Machine-learning estimates, not calculations

* CuAu(101) bonded to LiCl(001) (rock salt type): estimated r²SCAN+rVV10 (remark: this method failed a lab check: a work of adhesion's change between two substrates) work of interfacial separation per unit area 0.4 J m⁻²
* Cu₂ZnGeTe₄(001) [I4̄] on top of SrO(100) [Fm3̄m]: estimated r²SCAN+rVV10 interface separation energy 0.9 J m⁻²
* Al₂O₃(100) [C2/m] on top of InGaSb₂(001) [P4̄m2] [zincblende (100)]: estimated r²SCAN+rVV10 interface separation energy 0.36 J m⁻²
* InSb(110) [F4̄3m] on top of Ar(111) [Fm3̄m]: estimated r²SCAN+rVV10 interface separation energy 0.11 J m⁻²
* Ti(101̄0) [P6₃/mmc] on top of KBrO₃(112̄0) [R3m]: estimated r²SCAN+rVV10 (remark: this method failed a lab check: work of separation) interface separation energy 8.32 J m⁻²
* Hf₂Si(101) [I4/mcm] on top of K₂PtCl₄(111) [P4/mmm]: estimated r²SCAN+rVV10 (remark: this method failed a lab check: work of separation) interface separation energy 2.11 J m⁻²
* Ni₂B(211) [I4/mcm] on top of Mo₃Te₄(101̄1) [R3̄]: estimated r²SCAN+rVV10 interface separation energy 1.59 J m⁻²
* Pnma TiSi(110) on Pnma BaBr2(100): estimated r²SCAN+rVV10 (remark: this method failed a lab check: work of separation) interface separation energy 0.68 J m⁻²